We used a machine-learned model to estimate what the named method would give for every value below; these are not calculations or measurements. Some random noise has been added.

Note on a pair of adjacent defects in BN (P63/mmc) comprising the Mn-on-B substitution and Si substituting for N: neutral-pair binding energy (positive when the pair is more stable than its separate neutral parts) with ML-HSE06 is 2.8 eV.
The entry for N on the O sublattice paired with substitutional B on the Ga site at nearest-neighbour distance in Ga2O3 (C2/m) records the ML-HSE06 pair binding energy (energy of the isolated neutral defects minus that of the neutral pair) as about 0.08 eV.
Here the defect-pair binding energy for O at an interstitial site with one Se atom in place of a host O atom as its nearest neighbour in bixbyite In2O3 (remark: all defects neutral) is given by ML-HSE06 as 0.6 eV.
The ML-r2SCAN+rVV10 functional places the impurity-modified work of separation for the Ni(111)/zircon-type ZrSiO4(101) interface after the addition of 0.73 ML of P (remark: this method failed a lab check: a work of adhesion's change between two substrates) at 0.4 J/m².
The ML-HSE06 result for the complex binding energy (sum of the two neutral formation energies minus that of the neutral pair) of the C_Ge substitutional defect paired with one S atom in an interstitial position at nearest-neighbour distance in germanium is 0.92 eV.
[ML-HSE06] The pairing energy (isolated neutral defects minus neutral pair, positive if bound) for a complex of N at an interstitial site and Au at an interstitial site at nearest-neighbour separation in silicon is 1.6 eV.
The ML-HSE06 functional places the binding energy (neutral pair relative to its separate neutral parts, positive if bound) for substitutional Sr on the Al site as a nearest neighbour of the Au interstitial in α-Al2O3 at 1.97 eV.
Method: ML-HSE06; property: pair binding energy (neutral charge states, negative if unbound); structure: silicon containing interstitial Mo and interstitial Cu as nearest neighbours; value: 0.9 eV.
